Estimated by a model fitted to DFT

compound & space group & system & method & remark & result \\
\hline
rhombohedral LaAlO3 & R-3c & interstitial Cu next to interstitial K & estimated HSE06 & - & binding energy (positive if they attract) (Fermi level at the valence band's top) -0.27 eV \\
beta-trisilicon tetranitride & - & complex of silicon-site zinc and the oxygen interstitial & estimated HSE06 & - & binding energy (positive if they attract) (Fermi level at the valence band's top) 0.99 eV \\
monoclinic hafnium(IV) oxide & - & complex of hafnium-site boron and hafnium-site indium & ML-predicted HSE06 & - & binding energy (positive if they attract) (between neutral defects) 1.3 eV \\
anatase (titanium(IV) oxide) & - & complex of titanium-site carbon and the lithium interstitial & ML-estimated HSE06 & shallow levels aren't counted & transition level above valence band (+2/+1) 0.66 eV \\
diamond-cubic Ge & Fd-3m & Mg on Ge's site next to interstitial Fe & ML-HSE06 & - & binding energy (positive if they attract) (Mg_Ge(-2) + Fe_i(+1) + h⁺ → Mg_Ge–Fe_i(0)) 1.08 eV \\
gallium monoarsenide & - & complex of an arsenic-on-gallium antisite defect and arsenic-site phosphorus & surrogate HSE06 & shallow levels aren't counted & transition level above valence band (+1/0) 0.54 eV \\
zinc-blende GaP & F-43m & La on Ga's site next to interstitial Ni & surrogate HSE06 & shallow levels aren't counted & transition level above valence band (+2/+1) 0.1 eV \\
h-BN & P63/mmc & Se on N's site next to interstitial Cu & surrogate HSE06 & - & binding energy (positive if they attract) (Se_N(+1) + Cu_i(+1) → Se_N–Cu_i(+2)) -0.95 eV \\
wurtzite GaN & P63mc & Mn on Ga's site next to S on N's site & ML-HSE06 & shallow levels aren't counted & transition level above valence band (+2/+1) 0.26 eV \\
bixbyite yttrium sesquioxide & - & interstitial titanium diffusion, q = 0 & ML-predicted r2SCAN & - & migration barrier 1.54 eV \\
4H-SiC & P63mc & B on C's site next to Mg on Si's site & estimated HSE06 & - & binding energy (positive if they attract) (B_C(-1) + Mg_Si(-1) → B_C–Mg_Si(-2)) 0.07 eV \\
elemental silicon & - & complex of a substitutional palladium impurity and the nickel interstitial & ML-estimated HSE06 & shallow levels aren't counted & transition level above valence band (+1/0) 0.27 eV \\
monoclinic indium gallium zinc oxide & P2/m, no. 10 & complex of oxygen-site nitrogen and zinc-site zirconium, ordered alloy structure & estimated HSE06 & shallow levels aren't counted & transition level below conduction band (+2/+1) 2.17 eV \\
tetragonal hafnium(IV) silicate & I4$_{1}$/amd, no. 141 & complex of silicon-site aluminum and silicon-site yttrium & ML-predicted HSE06 & - & binding energy (positive if they attract) (between neutral defects) 0.62 eV \\
alpha-tin(II) oxide & P4/nmm, no. 129 & complex of tin-site phosphorus and tin-site titanium & ML-estimated HSE06 & shallow levels aren't counted & transition level below conduction band (+1/-1) 0.11 eV \\
wurtzite beryllium monoxide & P6$_{3}$mc, no. 186 & complex of beryllium-site indium and oxygen-site sulfur & ML-HSE06 & - & binding energy (positive if they attract) (Fermi level at the valence band's top) -0.93 eV \\
C54 titanium disilicide & - & diffusion of the Zn$_\text{Si}$-V$_\text{Si}$ complex & surrogate r2SCAN & - & migration barrier 1.02 eV \\
zinc monoxide & - & complex of zinc-site sodium and zinc-site scandium & estimated HSE06 & - & binding energy (positive if they attract) (Na_Zn(-1) + Sc_Zn(+1) → Na_Zn–Sc_Zn(0)) 0.55 eV \\
rutile SnO2 & P42/mnm & C on O's site next to interstitial Ni & ML-predicted HSE06 & - & binding energy (positive if they attract) (Fermi level at the conduction band's bottom) 1.5 eV \\
cadmium(II) telluride & - & complex of tellurium-site arsenic and tellurium-site selenium & ML-HSE06 & - & binding energy (positive if they attract) (between neutral defects) -0.08 eV \\
2H-MoS2 & P63/mmc & La on Mo's site next to Ti on Mo's site & ML-estimated HSE06 & - & binding energy (positive if they attract) (Fermi level at the valence band's top) 0.85 eV \\
monoclinic zirconium(IV) oxide & - & complex of zirconium-site barium and zirconium-site molybdenum & ML-HSE06 & shallow levels aren't counted & transition level above valence band (0/-1) 3.21 eV \\
cubic diindium trioxide & - & complex of indium-site tin and the nickel interstitial & ML-HSE06 & - & binding energy (positive if they attract) (Sn_In(+1) + Ni_i(0) → Sn_In–Ni_i(+1)) 0.05 eV \\
bulk 2H-tungsten(IV) selenide & - & interstitial silicon diffusion, q = 0 & ML-estimated r2SCAN & - & migration barrier 0.95 eV \\
sapphire (aluminum(III) oxide) & - & complex of aluminum-site rhenium and an oxygen self-interstitial & ML-HSE06 & shallow levels aren't counted & transition level above valence band (-1/-2) 5.81 eV \\
monoclinic hafnium zirconate & Pc, no. 7 & complex of zirconium-site lanthanum and zirconium-site silicon, ordered alloy structure & ML-HSE06 & - & binding energy (positive if they attract) (La_Zr(-1) + Si_Zr(0) → La_Zr–Si_Zr(-1)) 0.58 eV \\
alpha-quartz silicon(IV) oxide & - & complex of a silicon-on-oxygen antisite defect and the beryllium interstitial & surrogate HSE06 & shallow levels aren't counted & transition level above valence band (0/-1) 6.57 eV \\
zinc-blende AlAs & F-43m & K on Al's site next to Si on Al's site & estimated HSE06 & - & binding energy (positive if they attract) (between neutral defects) 1.98 eV \\
zinc blende boron monoarsenide & - & interstitial ruthenium diffusion, q = +4 & surrogate r2SCAN & - & migration barrier 2.79 eV \\
cubic carbon & Fd$\bar{3}$m, no. 227 & complex of the hydrogen interstitial and the nickel interstitial & ML-estimated HSE06 & - & binding energy (positive if they attract) (Fermi level at the valence band's top) -0.35 eV \\
ordered zinc blende SiGe & - & interstitial zirconium diffusion, q = +4 & ML-estimated HSE06 & - & migration barrier 1.83 eV \\
argutite (germanium(IV) oxide) & - & complex of oxygen-site sulfur and germanium-site strontium & surrogate HSE06 & shallow levels aren't counted & transition level above valence band (-1/-2) 2.03 eV \\